ML-r2SCAN with HSE06 band edges gives MgY on CdZnTe2(110) (remark: this method failed a lab check) an electron injection barrier of 0.22 eV.
ML-r2SCAN with HSE06 band edges gives TiSb2 on O-terminated diamond(111) (remark: this method failed a lab check) an electron injection barrier of 3.36 eV.
ML-r2SCAN with HSE06 band edges gives the YC2–Si(111) interface, with Te segregated at the interface (remark: this method failed a lab check) an electron injection barrier of 0.35 eV.
ML-r2SCAN with HSE06 band edges gives the VRh–Ge(100) interface (remark: this method failed a lab check) an electron injection barrier of 0.57 eV.
ML-r2SCAN with HSE06 band edges gives the V4As3–GaN(10-10) interface (remark: this method failed a lab check) an electron injection barrier of 0.89 eV.
ML-r2SCAN with HSE06 band edges gives the TiNi–Si(100) interface, with S segregated at the interface (remark: this method failed a lab check) an electron injection barrier of 0.35 eV.
ML-r2SCAN with HSE06 band edges predicts that the ZrVSi–SiGe(110) interface (remark: this method failed a lab check) has an electron injection barrier of 0.56 eV.
ML-r2SCAN with HSE06 band edges predicts that CuGa2 on O-terminated diamond(111) (remark: this method failed a lab check) has an electron injection barrier of 4.28 eV.
ML-r2SCAN with HSE06 band edges gives TiSb on SiGe(110) (remark: this method failed a lab check) an electron injection barrier of 0.54 eV.
ML-r2SCAN with HSE06 band edges predicts that the Nb3Ge–ZnSe(001) interface (remark: this method failed a lab check) has an electron injection barrier of 1.20 eV.
ML-r2SCAN with HSE06 band edges predicts that the YGa6–GaN(000-1) interface (remark: this method failed a lab check) has an electron injection barrier of 0.73 eV.
ML-r2SCAN with HSE06 band edges predicts that YGe on 6H-SiC(0001) (remark: this method failed a lab check) has an electron injection barrier of 0.92 eV.